According to ML-r2SCAN+rVV10 with HSE06 band edges, monolayer SnSe on As(01-12) (remark: this method failed a lab check) has an electron barrier height of 1.02 eV. At the ML-r2SCAN+U level, a neutral missing O atom in CuO6Si2V (C2/c, monoclinic) (O-rich growth conditions) shows a ΔEf of 5.20 eV.